About these data: all values are estimated by a machine-learned model of the named method and are neither calculated nor measured. Some random noise has been added.

Method: ML-predicted HSE; property: binding energy (positive if they attract) (between neutral defects); structure: a bismuth dopant on an arsenic site neighboring a lanthanum dopant on an indium site in CuAu-I ordered InGaAs2 (P-4m2, ordered alloy structure); value: about 0.7 eV.
For the (Ni_Al + Sb_N) complex in AlN, the ML-predicted HSE binding energy Eb for neutral defects (> 0 is attractive) is 3.42 eV.
The pair binding energy (neutral defects, positive means attraction) for the Vac_{C}–Cu_{i} center in 4H-silicon carbide (P63mc), according to ML-predicted HSE, is 3.5 eV.
Based on ML-predicted HSE, the pairing energy (positive if bound) for neutral defects for the F_O-N_O associate in α-quartz GeO2 (P3121, trigonal) is estimated at 3.9 eV.
In ML-predicted HSE, the binding energy Eb (neutral defects, energy released on pairing) associated with a S–S defect pair (S(As)–S(i)) in zinc-blende gallium monoarsenide (F-43m) is 1.22 eV.
The ML-predicted HSE functional places the pair binding energy (neutral pair from neutral constituents, > 0 is attractive) for the vacancy–Sn complex (v_{Ge}–Sn_{Ge}) in quartz-type germanium oxide at about 2.7 eV.
Going by ML-predicted HSE, the binding energy of the complex (positive = bound) for neutral pair from neutral constituents for the nitrogen-manganese pair (N(i)–Mn(i)) in CuAu-I ordered In0.5Ga0.5As (chemically ordered alloy) should be about 2.5 eV.
For the F_Se substitutional defect directly beside the Sr_Mo substitutional defect in ML MoSe2, we find the ML-predicted HSE binding energy (separated minus paired, all defects neutral) to be 2.38 eV.
According to ML-predicted HSE, the association energy (neutral pair from neutral constituents, positive if bound) for V(Ga)-W(i) in cubic gallium arsenide equals 3.6 eV.
Modelling a vacancy of O next to interstitial Ti in rutile SnO2 (P42/mnm) with ML-predicted HSE, one finds that the binding energy of the complex (neutral pair from neutral constituents, positive means attraction) is 0.8 eV.
The ML-predicted HSE result for the association energy (isolated defects minus complex) for neutral pair from neutral constituents of the vacancy-Li pair (V_P–Li_i) in zinc-blende gallium phosphide is about 1.31 eV.
The ML-predicted HSE result for the binding energy E$_{b}$ (neutral defects, positive = bound) of the Se-Re pair (Se$_\text{O}$–Re$_\text{N}$) in sinoite (Si$_{2}$N$_{2}$O) is 0.8 eV.
